PtBa3Se4 in I4/mmm, #139 by ML-r2SCAN => ΔH_f (incl. SOC) -1.77 eV/atom
BiAuMg in P63mc, #186 by ML-r2SCAN => ΔH_f (incl. SOC) -0.24 eV/atom
Ta3WO2S6 in Imm2 by ML-r2SCAN+rVV10 => ΔH_f (incl. SOC) -1.50 eV/atom
ordered Na4Zn3Se2.5S2.5 in P21, #4 by ML-r2SCAN => ΔH_f (incl. SOC) -1.12 eV/atom
RuLa3As in P63/mmc, #194 by ML-r2SCAN+rVV10 => ΔH_f (incl. SOC) -0.78 eV/atom
Al2Mn5O12 in C2/m, #12 by ML-r2SCAN => ΔH_f (incl. SOC) -2.25 eV/atom
ULaCl6 in C2/m by ML-r2SCAN+U+rVV10 => ΔH_f (incl. SOC) -2.37 eV/atom
Zn2Pt4Pd3 in C2/m, #12 by ML-r2SCAN => ΔH_f (incl. SOC) -0.30 eV/atom